Estimated by a model fitted to DFT

- orthorhombic perovskite YScO3(001) with a cubic BaNbO3(110) overlayer: surrogate r2SCAN+rVV10 (remark: this method failed a lab check: work of separation) work of separation 2.95 J/m²
- tetragonal Ag2BaGeS4(100) with a rhombohedral RbNdSe2(10-14) overlayer: surrogate r2SCAN+rVV10 work of separation 0.36 J/m²
- rhombohedral InF3(11-20) with a fcc Cu(100) overlayer: surrogate r2SCAN+rVV10 (remark: this method failed a lab check: work of separation) work of separation 1.37 J/m²
- P-6m2 MoC(11-20) on Fm-3m PtIn2(110): surrogate r2SCAN+rVV10 work of separation 2.42 J/m²
- cubic CaO(100) with a cubic LiCl(100) overlayer: surrogate r2SCAN+rVV10 work of separation 0.37 J/m²
- cubic PbSe(100) with an orthorhombic Zr3AlN(001) overlayer: surrogate r2SCAN+rVV10 (remark: this method failed a lab check: work of separation) work of separation 2 J/m²
- tetragonal KInTe2(100) with a cubic FeCo(110) overlayer: surrogate r2SCAN+rVV10 (remark: this method failed a lab check: work of separation) work of separation 1.41 J/m²
- cubic BaSnO3(110) with a cubic NiAl(110) overlayer: surrogate r2SCAN+rVV10 (remark: this method failed a lab check: work of separation) work of separation 1.95 J/m²
- La(001)/ZrSi(210) (FeB type) stack: surrogate r2SCAN+rVV10 (remark: this method has passed no lab check, and failed one on pairs that react) work of separation 2.27 J/m²
- orthorhombic LaRh(111) with a cubic HfN(100) overlayer: surrogate r2SCAN+rVV10 work of separation 1.84 J/m²
- α-Ge3N4(10-10) with a face-centered cubic Rh(111) overlayer: surrogate r2SCAN+rVV10 (remark: this method failed a lab check: work of separation) work of separation 2.38 J/m²
- rhombohedral RbSmO2(10-14) with a cubic GaN(110) overlayer: surrogate r2SCAN+rVV10 work of separation 0.84 J/m²
- Pu2C3-type Y2C3(110) with a NaCl-type PaAs(100) overlayer: surrogate r2SCAN+rVV10 work of separation 1.77 J/m²
- hexagonal NaO(10-10) with a cubic BP(110) overlayer: surrogate r2SCAN+rVV10 work of separation 1.35 J/m²
- monoclinic Pt5Se4(001) with a cubic CoAl(110) overlayer: surrogate r2SCAN+rVV10 work of separation 2.1 J/m²
- R-3c Ni3C(01-12) on R-3c Ti2O3(0001): surrogate r2SCAN+rVV10 work of separation 3.24 J/m²
- Pt(111)/VN(110) (rock salt type) stack: surrogate r2SCAN+rVV10 (remark: this method has passed no lab check, and failed one on pairs that react) work of separation 3.41 J/m²
- cubic RuAl(110) with a B1 TbTe(100) overlayer: surrogate r2SCAN+rVV10 work of separation 2.12 J/m²
- orthorhombic InBr(010) with a rhombohedral YOF(0001) overlayer: surrogate r2SCAN+rVV10 work of separation 0.26 J/m²
- cubic ScAl3(110) with an orthorhombic VB(010) overlayer: surrogate r2SCAN+rVV10 work of separation 4.21 J/m²
- orthorhombic GeSe(100) with a tetragonal SnO(001) overlayer: surrogate r2SCAN+rVV10 work of separation 0.33 J/m²
- Y(0001)/N-ended TaN(0001) (tungsten carbide structure) stack: surrogate r2SCAN+rVV10 (remark: this method has passed no lab check, and failed one on pairs that react) work of separation 6.45 J/m²
- CoAl(110)/Ta2C(0001) (anti-CdI2 type) stack: surrogate r2SCAN+rVV10 (remark: this method has passed no lab check, and failed one on pairs that react) work of separation 5.08 J/m²
- Cmcm YGe3(010) on P4/nmm LaCuOSe(101): surrogate r2SCAN+rVV10 (remark: this method failed a lab check: work of separation) work of separation 1.64 J/m²